Values estimated by a neural network (not calculations)

CsRbV2Br8 [#148] (at 300 K) was studied in ML-r²SCAN+U+rVV10, where its lattice thermal conductivity κ_l in the absence of isotopic disorder equals 0.317 W m⁻¹ K⁻¹.
Within ML-r²SCAN+rVV10, zirconium trisulfide monolayer/zirconium silicon selenide is found to have an unrelaxed W_sep of 0.30 J m-2.
ErHf3Ir2 [#26] was studied in ML-r2SCAN, where its electrical resistivity at 300 K equals 84 μΩ·cm.
Within ML-r2SCAN, the (10-14) face of LuIn(BO3)2 [#148] is found to have a surface energy σ of 1.01 J m-2.
a-ZrO2 with a NbTa overlayer was studied in ML-r2SCAN (remark: a learned potential made the glass; this method failed a lab check), where its gate electrode EWF equals 3.92 eV.
GdCrO4 [#88] was studied in ML-r²SCAN+U, with HSE06's ε∞, where its static relative permittivity equals 16.9.
The (102) face of BaCaBi [#139] was studied in ML-r²SCAN+rVV10, where its surface energy σ equals 0.62 J m-2.
Within ML-PBEsol, the (11-20) face of Ti3MnN [#146] is found to have an E_vac − E_F of 3.45 eV.
Within ML-r²SCAN+rVV10, CaY14HfON15 [#123] is found to have an incompressibility of 175 GPa.
amorphous Si58B36Al6 oxide was studied in ML-r²SCAN+rVV10 (remark: a learned potential made the glass), where its mass density equals 2.09 g/cc.
Na6SrMg3Ag2Se8 [R3m] was studied in ML-HSE06, where its estimated band gap equals 1.98 eV.
Within ML-PBEsol, the (001) face of Ca6Y3HfSn27Mo [#1] is found to have a surface energy σ of 0.64 J m-2.
amorphous Si91Sc9 oxide was studied in ML-r2SCAN (remark: a learned potential made the glass), where its formation energy per atom equals -2.97 eV/atom.
The (001) face of BaRh6As2 [#123] was studied in ML-r2SCAN, where its E_vac − E_F equals 1.35 eV.
Within ML-r2SCAN, the (0001) face of SrMgMo2N4 [#164] (from the bulk band edges) is found to have a valence band maximum below the vacuum level of 2.58 eV.
a-SiO2 with an Au3Lu overlayer was studied in ML-r2SCAN (remark: a learned potential made the glass; this method failed a lab check), where its gate electrode EWF equals 4.09 eV.
Within ML-r²SCAN+D3, arsenic-antimony-selenium-sulfur glass (11 at.% As, 6 at.% Sb, 59 at.% Se and 24 at.% S) (remark: a learned potential made the glass) is found to have a formation energy per atom of 0.04 eV/atom.
Within ML-r2SCAN, Li2ZrTeSeS [C2/m] is found to have a valence-band hole effective mass of 0.42 m₀.
Within ML-r²SCAN+rVV10, GeS2 [I-42d] is found to have a valence-band hole effective mass of 1.25 m₀.
Within ML-r²SCAN with HSE06 band edges, the point defect N_O in Ba5Pt2O9 [#150] (in the growth that favours it most) (remark: further charges may be stable) is found to have a defect formation enthalpy with the Fermi energy at midgap of 3.07 eV.
CaCuGe [#194] was studied in ML-PBEsol, where its estimated band gap equals 0.00 eV.
Within ML-r²SCAN+rVV10, Cu3Au(111)/Ta-terminated ditantalum nitride (0001) (remark: this method failed a lab check) is found to have an interface separation energy of 4.28 J m-2.
Sr2PtY [#160] was studied in ML-vdW-DF-cx, where its estimated band gap equals 0.00 eV.
An isolated Ni solute atom in fcc Pt was studied in ML-r2SCAN, where its impurity solution energy relative to its pure element equals -0.39 eV.